crystal & symmetry & system & theory & E_form [eV] \\
\hline
TiAlAgOs2 & P4/mmm & neutral v_Ti defect, Ti-rich chemical potentials & ML-r2SCAN & 3.72 \\
Ba4Zn9Cd2Ni6Ge3 & P6_3/mmc & neutral v_Ge defect, Ge-rich chemical potentials & ML-r2SCAN+rVV10 & 2.11 \\
SbBSeS3 & P1 & neutral v_Se defect, Se-rich chemical potentials & ML-r2SCAN & 0.96 \\
SrSmCuS3 & Pnma & neutral v_Cu defect, Cu-rich chemical potentials & ML-r2SCAN & 0.88 \\
Rb2MnS2 & Ibam & neutral Mn vacancy, Mn-rich & ML-r2SCAN+rVV10 & 3.21 \\
Mn2InC & P6_3/mmc & neutral v_C defect, C-rich chemical potentials & ML-r2SCAN & 0.94 \\
Hf2BeO & Cmcm & neutral O vacancy, O-rich & ML-PBEsol & 5.67 \\
K2BiNbO6 & P2_1/c & neutral v_O defect, O-rich chemical potentials & ML-r2SCAN & 1.23 \\
CaBeGe2N4 & Pc & neutral v_N defect, N-rich chemical potentials & ML-r2SCAN & 2.73 \\
NaSbF4 & P2_1/c & neutral v_F defect, F-rich chemical potentials & ML-r2SCAN+rVV10 & 4.87 \\
Sr2InGeS5 & Cmc2_1 & neutral v_S defect, S-rich chemical potentials & ML-r2SCAN & 1.51 \\
NbSb & Cmcm & neutral v_Nb defect, Nb-rich chemical potentials & ML-r2SCAN & 1.35 \\
InAs & P6_3mc & neutral v_In defect, In-rich chemical potentials & ML-r2SCAN+rVV10 & 3.66 \\
Ge3Sb2S2 & I213 & neutral S vacancy, S-rich & ML-r2SCAN & 1.91 \\
Sr2LaBiO6 & Imma & neutral v_Sr defect, Sr-rich chemical potentials & ML-r2SCAN & 9.12 \\
Sr7Sn3N2 & Cmmm & neutral v_N defect, N-rich chemical potentials & ML-r2SCAN & 1.81 \\
ReSi & Cmcm & neutral v_Si defect, Si-rich chemical potentials & ML-r2SCAN & 2.45 \\
Zr3Rh2PdZn3 & P-62m & neutral Rh vacancy, Rh-rich & ML-r2SCAN & 2.31 \\
BaAg4Ge2 & R-3m & neutral v_Ge defect, Ge-rich chemical potentials & ML-r2SCAN & 0.98 \\
Ca2La2MgSi2B & Pnma & neutral v_Ca defect, Ca-rich chemical potentials & ML-r2SCAN & 1.84 \\
CuZnWMoO8 & P-1 & neutral v_O defect, O-rich chemical potentials & ML-r2SCAN & 2.95 \\
Sr4Ta2O9 & P-3c1 & neutral v_Ta defect, Ta-rich chemical potentials & ML-r2SCAN & 15.14 \\
In3BN4 & Cm & neutral v_N defect, N-rich chemical potentials & ML-r2SCAN & 0.10 \\
BaLa2O4 & Pnma & neutral v_Ba defect, Ba-rich chemical potentials & ML-r2SCAN & 7.64 \\